tetragonal SrZnPF in P4/nmm, P-on-F antisite (P_{F}), at the allowed chemical potentials that minimize its formation energy
functional: ML-r2SCAN with HSE06 band edges
remark: further charges may be stable
formation energy for EF in the middle of the band gap: 3.55 eV

NaSc7Al8Ru8 in Cmmm
functional: ML-r²SCAN
formation enthalpy: -0.65 eV/atom

tetragonal Cu3Te2WS6O2 in P4
functional: ML-r²SCAN
εs: 12.2

triclinic C18H18INOS in P-1, V_{O} migration, ion charge: -2, path: the easiest
functional: ML-r2SCAN+rVV10 on a learned potential's paths
migration barrier: 1.16 eV

AgMg2InS4 in Cm
functional: ML-r²SCAN
predicted electronic band gap: 0.98 eV

orthorhombic yttrium scandium telluride (YSc2Te) in Pnma
functional: ML-r²SCAN
predicted electronic band gap: 0.00 eV

monoclinic dysprosium aluminum bismuth phosphide (DyAl10Bi2P9) in P2/c, (0 1 0) surface
functional: ML-RPBE
energy of oxygen adsorption with the revised Perdew–Burke–Ernzerhof (RPBE) functional: -0.59 eV

CaSnO3/NaTaO3 interface, pseudomorphic on SrTiO3(001)
functional: an ML model of a dielectric-dependent hybrid with spin–orbit coupling
remark: this method failed a lab check
Ev(CaSnO3) - Ev(NaTaO3): -0.39 eV

Zn0.25Cd0.5Mg0.25S/AlAs0.5625Sb0.4375 interface, pseudomorphic on GaAs(001)
functional: ML-HSE06 with spin–orbit coupling
remark: this method failed a lab check
Ec(AlAs0.5625Sb0.4375) - Ec(Zn0.25Cd0.5Mg0.25S): 0.39 eV

AgRuF6 in F-43m, at 300 K
functional: ML-r²SCAN
phonon thermal conductivity of the isotopically pure crystal: 0.63 W/m·K

glassy Hf0.88Y0.12O1.77N0.113
functional: ML-r²SCAN
remark: a learned potential made the glass
ε(0): 19.9

trigonal barium zirconium nitride (Ba2Zr6N9) in P-31m, (0001) surface
functional: ML-PBEsol
surface energy: 0.52 J m⁻²